Calculated results with some random noise added

According to approximate HSE06, a defect pair of H at an interstitial site and Zr replacing Hf (H_i–Zr_Hf) in ferroelectric orthorhombic hafnium oxide has a (+/-) level's depth below the conduction band minimum of 2.22 eV. According to approximate r2SCAN, diffusion of interstitial Zr in gallium oxide (Ga2O3) (No. 12) (β-phase, 4+ charge state) (remark: In r2SCAN a form with the displaced host atom further from the guest, or the host further rearranged, lies up to 0.2 eV below the lowest compact form) has a migration barrier along [0 1 0] of 1.08 eV. According to approximate HSE06, a defect pair of Zr replacing Al and Ca replacing Al (Zr_Al–Ca_Al) in alpha-alumina has a (-/2-) level relative to the valence band maximum of 8.09 eV. At the approximate HSE06 level, a defect pair of an O self-interstitial and F replacing O (O_i–F_O) in ordered Hf0.5Zr0.5O2 (No. 7) (long-range-ordered alloy) (remark: F_O–O_i(-1) has rearranged away from the named sites; the host may rearrange around F_O–O_i(-3)) shows a (-/3-) level's depth below the conduction band minimum of 0.73 eV. At the approximate HSE06 level, B on Si's site next to interstitial Si in diamond cubic Si (Fd-3m) shows a pair binding energy (energy cost of separating the pair) for (B_Si–Si_i)′ formed from B_Si′ + Si_i^× of 0.98 eV. According to approximate HSE06, F on N's site next to Si on Ga's site in wurtzite GaN (P63mc) has a pair binding energy (energy cost of separating the pair) for neutral pair from neutral constituents of 0.15 eV. According to approximate HSE06, a defect pair of Cl replacing C and antisite C on the Si sublattice (Cl_C–C_Si) in 4H-silicon carbide (No. 186) (remark: C_Si–Cl_C can rearrange into a lower defect) has a pair binding energy (energy cost of separating the pair) for EF at midgap of 2.23 eV.